# Machine-learning estimates for real and hypothetical materials (not calculations)

ML-r²SCAN run on AgPtSi4 (P4/mmm) finished: Poisson coefficient = 0.426
ML-r2SCAN+rVV10 run on KCr2Te4 (Fd-3m) finished: Poisson coefficient = 0.397